# Surrogate-model predictions for known or invented materials

We ran ML-r²SCAN+U on Na<sub>5</sub>Sc<sub>2</sub>Fe<sub>3</sub>F<sub>20</sub> (P2<sub>1</sub>/c, No. 14) (remark: without LO-TO splitting) and found that its highest-frequency Γ mode without LO–TO splitting is 615 cm⁻¹.
We ran ML-DFT (r2SCAN) on Li<sub>3</sub>Fe<sub>2</sub>CrO<sub>6</sub> (P3m1, No. 156) (remark: without LO-TO splitting) and found that its highest-frequency Γ mode without LO–TO splitting is 661 cm⁻¹.
When RuP<sub>2</sub>O<sub>7</sub> (P-1, No. 2) is calculated with ML-DFT (r2SCAN) (remark: without LO-TO splitting), the highest-frequency Γ mode without LO–TO splitting is 1195 cm⁻¹.
When MgTl<sub>3</sub>Fe<sub>3</sub>Br<sub>12</sub> (P1, No. 1) is calculated with ML-r²SCAN+U+rVV10 (remark: without LO-TO splitting), the highest-frequency Γ mode without LO–TO splitting is 297 cm⁻¹.
When murdochite-type Mg<sub>6</sub>MnO<sub>8</sub> is calculated with ML-r²SCAN+U (remark: without LO-TO splitting), the highest-frequency Γ mode without LO–TO splitting is 623 cm⁻¹.
When YCd3N3 (P63/mmc) is calculated with ML-hybrid DFT (HSE06) (remark: without LO-TO splitting), the highest-frequency Γ mode without LO–TO splitting is 596 cm⁻¹.
We ran ML-r²SCAN+rVV10 on Mg<sub>3</sub>Pb<sub>12</sub>Se<sub>3</sub>SO<sub>12</sub> (R3, No. 146) (remark: without LO-TO splitting) and found that its highest-frequency Γ mode without LO–TO splitting is 564 cm⁻¹.
When Al<sub>2</sub>V<sub>2</sub>O<sub>7</sub> (C2/c, No. 15) is calculated with ML-r²SCAN+U (remark: without LO-TO splitting), the highest-frequency Γ mode without LO–TO splitting is 950 cm⁻¹.
We ran ML-DFT (r2SCAN) on Li3AuO3 (P42/mnm) (remark: without LO-TO splitting) and found that its highest-frequency Γ mode without LO–TO splitting is 671 cm⁻¹.
When Tl<sub>2</sub>NaNiF<sub>6</sub> (I4/mmm, No. 139) is calculated with ML-r²SCAN+U (remark: without LO-TO splitting), the highest-frequency Γ mode without LO–TO splitting is 507 cm⁻¹.
When AgCrHfS4 (P2/m) is calculated with ML-r²SCAN+rVV10 (remark: without LO-TO splitting), the highest-frequency Γ mode without LO–TO splitting is 355 cm⁻¹.
When warwickite-type MgInO(BO<sub>3</sub>) is calculated with ML-DFT (r2SCAN) (remark: without LO-TO splitting), the highest-frequency Γ mode without LO–TO splitting is 1365 cm⁻¹.
When NiSbS (Pnma, No. 62) is calculated with ML-r²SCAN+rVV10 (remark: without LO-TO splitting), the highest-frequency Γ mode without LO–TO splitting is 341 cm⁻¹.
We ran ML-DFT (r2SCAN) on RbSe<sub>2</sub>O<sub>6</sub> (C2/m, No. 12) (remark: without LO-TO splitting) and found that its highest-frequency Γ mode without LO–TO splitting is 921 cm⁻¹.
We ran ML-DFT (r2SCAN) on Ca<sub>5</sub>V<sub>4</sub>O<sub>15</sub> (P1, No. 1) (remark: without LO-TO splitting) and found that its highest-frequency Γ mode without LO–TO splitting is 953 cm⁻¹.
We ran ML-DFT (r2SCAN) on HgZnAsBr (Pmma) (remark: without LO-TO splitting) and found that its highest-frequency Γ mode without LO–TO splitting is 284 cm⁻¹.
We ran ML-r²SCAN+U on GeCaAlF7 (C2/c) (remark: without LO-TO splitting) and found that its highest-frequency Γ mode without LO–TO splitting is 661 cm⁻¹.
When Na<sub>3</sub>CaPd<sub>2</sub>C<sub>8</sub> (Pm, No. 6) is calculated with ML-hybrid DFT (HSE06) (remark: without LO-TO splitting), the highest-frequency Γ mode without LO–TO splitting is 2038 cm⁻¹.
When RbCdAs (Pnma, No. 62) is calculated with ML-r²SCAN+rVV10 (remark: without LO-TO splitting), the highest-frequency Γ mode without LO–TO splitting is 178 cm⁻¹.
We ran ML-r²SCAN+U on Si<sub>2</sub>CO<sub>2</sub> (P2<sub>1</sub>, No. 4) (remark: without LO-TO splitting) and found that its highest-frequency Γ mode without LO–TO splitting is 1116 cm⁻¹.
When BaMgCdSb<sub>2</sub> (Pnma, No. 62) is calculated with ML-r²SCANh (remark: without LO-TO splitting), the highest-frequency Γ mode without LO–TO splitting is 253 cm⁻¹.
We ran ML-DFT (r2SCAN) on La<sub>3</sub>In<sub>2</sub>Ga<sub>3</sub>O<sub>12</sub> (Ia-3d, No. 230) (remark: without LO-TO splitting) and found that its highest-frequency Γ mode without LO–TO splitting is 684 cm⁻¹.
We ran ML-DFT (r2SCAN) on Ac<sub>2</sub>SnPt<sub>3</sub>C<sub>19</sub> (I4/mmm, No. 139) (remark: without LO-TO splitting) and found that its highest-frequency Γ mode without LO–TO splitting is 2086 cm⁻¹.
When Zn<sub>3</sub>Mo<sub>2</sub>O<sub>9</sub> (P2<sub>1</sub>/m, No. 11) is calculated with ML-DFT (r2SCAN) (remark: without LO-TO splitting), the highest-frequency Γ mode without LO–TO splitting is 993 cm⁻¹.